ML estimates for real and hypothetical materials (not simulated directly)

orthorhombic Mg3Cu4P4 (Immm) by ML-DFT (r2SCAN) -> plasma energy 3.00 eV
VSbS (P4/nmm) by ML-DFT (r2SCAN) -> plasma energy 2.96 eV
Ni12AlSb3 (P4/mmm) by ML-DFT (r2SCAN) -> plasma energy 2.71 eV
cubic Ta6CoSb (Pm-3) by ML-DFT (r2SCAN) -> plasma energy 2.70 eV
tetragonal Eu4AlInGe8Pt6 (P4/mmm) by ML-DFT (r2SCAN) -> plasma energy 3.21 eV
tetragonal Ca8Mg4Pd21Pt3 (I4/mcm) by ML-DFT (r2SCAN) -> plasma energy 2.89 eV
monoclinic Zr8Ni2Mo (C2/m) by ML-DFT (r2SCAN) -> plasma energy 2.45 eV
Sc3CuS (P-3) by ML-DFT (r2SCAN) -> plasma energy 1.90 eV
Sc2W3Sn4 (Pnma) by ML-DFT (r2SCAN) -> plasma energy 1.78 eV
TaVMo3 (Cmcm) by ML-DFT (r2SCAN) -> plasma energy 6.46 eV
tetragonal YCa6As2 (P4/mmm) by ML-DFT (r2SCAN) -> plasma energy 2.26 eV
Sc5Rh2Ru (I4/mcm) by ML-DFT (r2SCAN) -> plasma energy 2.42 eV
tetragonal ZrPd5Sb (P4/mmm) by ML-DFT (r2SCAN) -> plasma energy 2.89 eV
monoclinic NiSnTe4 (P2/m) by ML-r²SCAN+rVV10 -> plasma energy 3.70 eV
cubic VCu4Ir (F-43m) by ML-DFT (r2SCAN) -> plasma energy 2.60 eV
hexagonal Ca2Ga9B (P6/mmm) by ML-r²SCAN, from the Fermi surface -> directionally averaged Drude plasma energy 5.50 eV
Ba3Y14Zn3Si6Ir12 (I4/mmm) by ML-DFT (r2SCAN) -> plasma energy 2.22 eV
orthorhombic YbPt (Pnma) by ML-DFT (r2SCAN) -> plasma energy 2.38 eV
orthorhombic CaCuZnAl2 (Pmc2_1) by ML-DFT (r2SCAN) -> plasma energy 5.24 eV
rhombohedral K2NiPt3O6 (R-3m) by ML-r²SCAN+U -> plasma energy 2.01 eV
cubic Ir6Ni7Ga16 (Fm-3m) by ML-DFT (r2SCAN) -> plasma energy 3.12 eV
tetragonal Ni12RhGe3 (P4/mmm) by ML-DFT (r2SCAN) -> plasma energy 2.62 eV
monoclinic FeGeP6 (C2/m) by ML-DFT (r2SCAN) -> plasma energy 0.79 eV
cubic Al9Zn2Ni2Rh (Fm-3m) by ML-DFT (r2SCAN) -> plasma energy 4.81 eV